Estimates, from a fitted model

# ML-estimated highest Γ-point phonon frequency [cm-1]; ML-estimated bulk modulus [GPa]; ML-estimated modulus of elasticity [GPa]; ML-estimated thermal conductivity [W/(m K)]
RbTiC₂ (rubidium titanium carbide) 1400 45.8 64 12.3
MnZrO₄ (manganese zirconium oxide) (No. 65) 760 199 268 5.8
BiReO3 620 151 178 3.78
LaMn₃Au₄O₁₂ (lanthanum manganese gold oxide) 690 160 144 3.37
Y₀.₄Yb₀.₆H₁.₉₆N₀.₀₂ 1300 61 102 24.2
Fe6 Mn3 O16 Si2 840 157 159 4.49
Al2P3N7 1200 190 292 20.1
C1 Hf4 Ho2 N6 710 217 377 13.1